Estimates, from a fitted model

Columns: ML-estimated lattice thermal conductivity κ_L [W/(m K)]; ML-estimated highest phonon frequency [THz]
ErGeFe: 5.5, 7.63
N₁.₈Br₀.₂O₅: 1.6, 55.1
intermetallic YbZn₂Bi₂: 2.2, 4.94
BeSiAs2: 78, 16.6
TiGeSb₂Te₅S: 0.54, 7.80
Pd2FeGe: 2.2, 6.10
Al0.1Ga0.9P: 42, 12.6
sodium lithium arsenide NaLi₂As: 2.3, 10.8
ZrSi₁₅Mo₃Pd₁₂: 4.5, 12.9
Ba₃Be₆Si₃Sb₁₀: 2.9, 15.6
RuGe₀.₅₂Sb₂Te₀.₄₈ (No. 204): 1.9, 7.56
FeP₆Pd: 16, 14.7
Cu2S5: 3.3, 14.8
BaSbSe: 1.0, 5.97
CsTmGeSe₄: 0.76, 8.82
intermetallic NbSnRu₂: 5.4, 6.84